Estimated by a model fitted to DFT

With surrogate r2SCAN+rVV10, we obtain for KErTe2(10-14) with a Si2N2O(010) overlayer an ideal work of separation (W_sep) of 1.56 J m-2.
Calculations on ZrTe5(010) with a PtTe(0001) overlayer with surrogate r2SCAN+rVV10 yield an ideal work of separation (W_sep) of 0.3 J m-2.
With surrogate r2SCAN+rVV10, we obtain for LaPd3(100) with a TiAl3(001) overlayer an ideal work of separation (W_sep) of 4.46 J m-2.
Calculations on InSb(100) with a cubic TaN(100) overlayer with surrogate r2SCAN+rVV10 (remark: this method failed a lab check: work of separation) yield an ideal work of separation (W_sep) of 1.08 J m-2.
With surrogate r2SCAN+rVV10, we obtain for Na2HgO2(001) with a CaSnF6(01-12) overlayer an ideal work of separation (W_sep) of 0.29 J m-2.
Calculations on SiC(110) [F-43m] with a Hf5Ge3(10-10) overlayer with surrogate r2SCAN+rVV10 (remark: this method failed a lab check: work of separation) yield an ideal work of separation (W_sep) of 4.51 J m-2.
With surrogate r2SCAN+rVV10, we obtain for Pm-3m NdHg(100) on C2/c Cu6Sn5(001) an ideal work of separation (W_sep) of 2.45 J m-2.
With surrogate r2SCAN+rVV10, we obtain for MgF2(110) with a Pd(111) overlayer (remark: this method failed a lab check: a work of adhesion's change between two substrates) a separation work of 0.64 J m-2.